About these data: all values are estimated by a machine-learned model of the named method and are neither calculated nor measured. Some random noise has been added.

Density functional theory with ML-estimated HSE06 puts the binding energy (positive if they attract) (between neutral defects) for a missing Zn atom next to S incorporated on the O sublattice in IGZO (No. 10, atomically ordered alloy) at 2.07 eV.
Density functional theory with ML-estimated HSE06 puts the binding energy (positive if they attract) (between neutral defects) for the C_Sb-Zr_Ga associate in zinc-blende GaSb (F-43m) at 1.93 eV.
Going by ML-estimated HSE06, the binding energy (positive if they attract) (between neutral defects) for a complex of Zr at the Ce position and an interstitial Nb atom in ceria (CeO2) should be 1.6 eV.
Turning to the Al-vacancy pair (Al_{Zn}–V_{Zn}) in zinc-blende ZnS (#216), the ML-estimated HSE06 E_bind (neutral defects, positive if bound) amounts to about 3.7 eV.
Evaluating the pair binding energy for neutral defects (isolated defects minus complex) for a Zn vacancy defect adjacent to substitutional vanadium on the Ga site in IGZO (InGaZnO<sub>4</sub>) (P2/m, an ordered alloy) with ML-estimated HSE06 gives 3.96 eV.
Modelling substitutional Cl on the O site paired with an interstitial Cr atom in α-quartz GeO2 (P3_121) with ML-estimated HSE06, one finds that the E_bind (neutral pair from neutral constituents, isolated defects minus complex) is about -0.21 eV.
For a system consisting of a nearest-neighbor O_N–S_N pair in c-boron nitride, the ML-estimated HSE06 pairing energy (neutral pair from neutral constituents, energy cost of separating the pair) is 2.0 eV.
The value we adopt for the ML-estimated HSE06 binding energy (positive if they attract) (between neutral defects) of a Sb–Y defect pair ($\mathrm{Sb_{Ca}}$–$\mathrm{Y_{Ca}}$) in CaF$_{2}$ (Fm$\bar{3}$m) is 0.86 eV.
System: substitutional Sb on the Ge site next to a F interstitial defect (Sb_Ge–F_i) in rutile GeO2 (P42/mnm); functional: ML-estimated HSE06; association energy for neutral defects (positive means attraction): 3.5 eV.
In ML-estimated HSE06, the binding energy (positive if they attract) (between neutral defects) associated with a defect pair of a substitutional Au impurity at the W site and a Se vacancy defect in 2H-Se$_{2}$W (P6$_{3}$/mmc, no. 194) is 1.6 eV.
As for the Bi_Hf–Br_O pair in m-HfO2, the Eb (> 0 is attractive) for neutral pair from neutral constituents with ML-estimated HSE06 comes out at 1.64 eV.
What does ML-estimated HSE06 give for the binding energy (positive if they attract) (between neutral defects) of a defect pair of a niobium substitutional on cadmium and an interstitial vanadium atom in zinc-blende cadmium(II) telluride (F4̄3m)? 2.39 eV.
Turning to Ba(Ge)–Na(Ge) in quartz-type germanium dioxide, the ML-estimated HSE06 binding energy (positive if they attract) (between neutral defects) amounts to 3.2 eV.
The ML-estimated HSE06 functional places the defect-defect binding energy for nitrogen on the Se sublattice next to an added cobalt atom on top of the layer in WSe2 monolayer (remark: all defects neutral) at 2.53 eV.
ML-estimated HSE06 binding energy (positive if they attract) (between neutral defects) for the C–Se complex (C$_{N}$–Se$_{O}$) in sinoite (disilicon dinitride oxide): about 1.1 eV.
